Estimates from a network trained on simulations for materials that may not exist.

Crystal & Method & Result \\
\hline
BaCu$_{2}$O$_{2}$(001) (I4$_{1}$/amd) deposited on Si(100) (Fd$\bar{3}$m) & ML-r2SCAN+rVV10 with HSE06 band edges & E$_{v}$(BaCu$_{2}$O$_{2}$) - E$_{v}$(Si) -1.16 eV \\
CuGaS$_{2}$(110) (I$\bar{4}$2d) deposited on BiVO$_{4}$(11$\bar{1}$) (C2/c) & ML-r2SCAN+rVV10 with HSE06 band edges & E$_{v}$(CuGaS$_{2}$) - E$_{v}$(BiVO$_{4}$) 1.62 eV \\
I-42m NiSi3P4(102) on Fm-3m MgSe(100) & ML-r2SCAN+rVV10 with HSE06 band edges & E$_{v}$(NiSi$_{3}$P$_{4}$) - E$_{v}$(MgSe) 1.20 eV \\
CaO(100) (Fm$\bar{3}$m) deposited on InP(100) (F$\bar{4}$3m), coincidence cell 2 & ML-r2SCAN+rVV10 with HSE06 band edges & E$_{v}$(CaO) - E$_{v}$(InP) -1.99 eV \\